Neural-network predictions for real and hypothetical materials

When LaCo3P (I4mm) is calculated with ML-r2SCAN, the universal anisotropy index is 0.51.
When C14H6CrN7O3 (Cm) is calculated with ML-r²SCAN+rVV10, the universal anisotropy index is 6.9.
When Ce3Pd20Si6 (Fm-3m) is calculated with ML-r2SCAN, the universal anisotropy index is 0.101.
When Sc3Ga4Te2 (C2/m) is calculated with ML-r2SCAN, the universal anisotropy index is 0.51.
We ran ML-r2SCAN on C3H8N2O6Zn (P212121) and found that its universal anisotropy index is 1.17.
We ran ML-r2SCAN on Dy2MnPdO6 (P21/c) and found that its universal anisotropy index is 0.44.
We ran ML-r²SCAN+U on TiV5CdSe2O19 (P-1) and found that its universal anisotropy index is 1.48.
We ran ML-r²SCAN+U on Sr2Ca4ScGa2F21 (P3) and found that its universal anisotropy index is 0.46.
When Zn6InGa6 (Immm) is calculated with ML-r2SCAN, the universal anisotropy index is 1.68.
We ran ML-r2SCAN on Ba4Ac2Y2Te5O5 (P-1) and found that its universal anisotropy index is 0.95.
When CsLuMo2O8 (P2/c) is calculated with ML-r2SCAN, the universal anisotropy index is 2.07.
We ran ML-r2SCAN on LaPt3Si (P2/c) and found that its universal anisotropy index is 0.41.
When CaLaNi4In2 (Pmm2) is calculated with ML-r2SCAN, the universal anisotropy index is 0.80.
We ran ML-r2SCAN on KInMo2O8 (P2/c) and found that its universal anisotropy index is 1.92.
When ZrAl2B28 (P1) is calculated with ML-r2SCAN, the universal anisotropy index is 0.29.
We ran ML-r²SCAN+rVV10 on Rb2InGe4As7 (Pmn21) and found that its universal anisotropy index is 1.25.